Estimated by a model fitted to DFT

Formula  Theory  Remark  Work of separation [J/m²]
Sr(001) on SiO2(0001) (quartz type)  surrogate r2SCAN+rVV10  this method failed a lab check: a work of adhesion's change between two substrates  0.32
tetragonal SnF4(001)/orthorhombic perovskite BaTiO3(100) interface  surrogate r2SCAN+rVV10  -  0.67
orthorhombic Pt3Ge2(100)/delafossite PtCoO2(0001) interface  surrogate r2SCAN+rVV10  -  4.62
cubic Mo3Ga(110)/ζ-Fe2N-type V2C(110) interface  surrogate r2SCAN+rVV10  -  6.44